Formula & Symmetry & Method & Shear modulus [GPa] \\
\hline
N$_7$Ti$_{11}$Zn$_4$ & P3$_1$ & ML-r2SCAN meta-GGA & 114 \\
Ge$_4$MnO$_{12}$Y$_2$ & Cmme & ML-r2SCAN+U & 55 \\
Er$_2$H$_3$S$_3$Tb & C222$_1$ & ML-r2SCAN meta-GGA & 66 \\
Au$_3$Ba$_2$Sr & Imm2 & ML-r2SCAN+rVV10 & 14.9 \\